Estimates for ideal, clean interfaces

Ca(111) on BaF2(110) (fluorite structure) / ML-predicted r2SCAN+rVV10 (remark: this method failed a lab check: a work of adhesion's change between two substrates) / work of separation 0.62 J/m²
Y2C (0001) on top of LaMg2 (111) / ML-predicted r2SCAN+rVV10 / work of separation 1.9 J/m²
ZnSe (110) on top of Na2S (111) / ML-predicted r2SCAN+rVV10 / work of separation 0.29 J/m²
Fm-3m Cu(111) on F-43m ScPdSb(100) / ML-predicted r2SCAN+rVV10 (remark: this method failed a lab check: work of separation) / work of separation 1.95 J/m²